Y3Al5O12(110) [Ia-3d] on an AgAlTe2(110) [I-42d] substrate was studied in ML-r²SCAN+rVV10 with HSE06 band edges, where its valence-band edge of Y3Al5O12 above that of AgAlTe2 equals -3.06 eV. Within ML-r²SCAN+rVV10 with HSE06 band edges, SrO(100) [Fm-3m] on a ZnSiN2(100) [Pna2_1] substrate, coincidence cell 2 is found to have a valence-band edge of SrO above that of ZnSiN2 of -0.95 eV. Within ML-r²SCAN+rVV10 with HSE06 band edges, CaCl2(100) [Pnnm] on a MgV2O6(10-1) [C2/m] substrate is found to have a valence-band edge of CaCl2 above that of MgV2O6 of 0.47 eV. P42/mnm GeO2(110) on Pnma MoO3(100) was studied in ML-r²SCAN+rVV10 with HSE06 band edges, where its valence-band edge of GeO2 above that of MoO3 equals 0.54 eV. Within ML-r²SCAN+rVV10 with HSE06 band edges, Rb2SnCl6(100) [Fm-3m] on a SrMg2Bi2(10-11) [P-3m1] substrate is found to have a valence-band edge of Rb2SnCl6 above that of SrMg2Bi2 of -4.19 eV. GaSe(0001) [P-6m2] on a MoS2(0001) [P6_3/mmc] substrate, coincidence cell 2 was studied in ML-r²SCAN+rVV10 with HSE06 band edges, where its valence-band edge of GaSe above that of MoS2 equals 0.22 eV. Within ML-r²SCAN+rVV10 with HSE06 band edges, TiO2(101) [I4_1/amd] on a TlBiS2(10-14) [R-3m] substrate is found to have a valence-band edge of TiO2 above that of TlBiS2 of -3.15 eV. Within ML-r²SCAN+rVV10 with HSE06 band edges, K2PdCl4(111) [P4/mmm] on a CaCd2As2(0001) [P-3m1] substrate is found to have a valence-band edge of K2PdCl4 above that of CaCd2As2 of -2.66 eV.